formula, space group, case, functional, remark, result
SrSiO3, R-3m, "vacancy-mediated Sr self-diffusion, ion charge: 2, path: the easiest", ML-r2SCAN on a learned potential's paths, -, E_mig 2.50 eV
Os(0001)/Sn-terminated orthorhombic perovskite-structured SrSnO3(010), -, -, ML-r2SCAN+rVV10 with HSE06 band edges, -, Schottky barrier to the conduction band 1.07 eV
Dy2Ta3C5, C2/m, (111) surface, ML-r²SCAN, -, vacuum work function 3.25 eV
Ba2AuSi, R3m, -, ML-r2SCAN+rVV10, -, estimated E_g 0.00 eV
LiIn4Pd4Se15, P4/mmm, -, ML-r2SCAN+rVV10, -, modulus of elasticity in shear 17.8 GPa
LaTaSi2N4S, P-6c2, -, ML-r²SCAN, -, formation enthalpy -1.40 eV atom⁻¹
Y3MgNi2Sn10Ir, Pnma, -, ML-r²SCAN, -, plasma frequency 3.12 eV
Sr2GeUO6, C2/m, -, ML-HSE, -, estimated E_g 2.91 eV
LaGa9Co4Cu3, P-62m, -, ML-r²SCAN, -, electron-phonon resistivity at 300 K 32.5 μΩ cm
orthorhombic Sc2Mo3O12, -, O vacancy, ML-r2SCAN with HSE06 band edges, further charges may be stable, (+/0) charge transition level above the VBM 4.11 eV
Na2Ni2Mo3O12, C2/c, -, ML-r2SCAN+U, -, modulus of elasticity in shear 28.1 GPa
Mg2MnSnAs2P4, P1, -, "ML-HSE06, on the structure from r2SCAN+rVV10", -, electronic contribution to the relative permittivity at the HSE06 level 9.7
tetragonal FeF2(110) with a fluorite-type HgF2(100) overlayer, -, -, ML-r2SCAN+rVV10, this method failed a lab check, work of separation 1.92 J/m²
B3AsTe3, C222_1, -, ML-r2SCAN+rVV10, -, formation enthalpy 0.14 eV atom⁻¹
ZrTh2N4, I4/mmm, (001)-oriented surface, ML-GGA-PBEsol, -, valence band maximum below the vacuum level 3.50 eV
Y3IrO6, R-3, "H interstitial, in the growth that favours it most", ML-r2SCAN with HSE06 band edges, further charges may be stable, defect formation energy E^f for a mid-gap Fermi level 1.73 eV